Formula  Theory  Interface energy [J/m²]
VNi3 in contact with CdSe(10-10)  ML-r²SCAN  1.11
Er3Si5 in contact with Ga2AsSb(001)  ML-r²SCAN  0.17
YGa2 in contact with ZnO(10-10)  ML-r²SCAN  -1.37
Mo2N on GaN(000-1)  ML-r²SCAN  1.16
V4As3 in contact with Si(110), with S segregation  ML-r²SCAN  0.77
Yb in contact with GaAs(110)  ML-r²SCAN  -2.62
ZrN in contact with Ge(001)  ML-r²SCAN  1.60
ZrIr3 on ZnO(0001)  ML-r²SCAN  -0.60
ZrPt3 on CdS(000-1)  ML-r²SCAN  0.95
MoNi4 in contact with Si(110), with Au segregation  ML-r²SCAN  -0.42
WSi2 in contact with BAs(001)  ML-r²SCAN  1.92
ScIn3 in contact with 3C-SiC(110)  ML-r²SCAN  1.84
ScRu on SiGe(001)  ML-r²SCAN  -0.54
PdSi in contact with AlGaAs2(110)  ML-r²SCAN  0.79
Rh2Si in contact with diamond(110)  ML-r²SCAN  4.31
ErPt2 on AlP(001)  ML-r²SCAN  0.51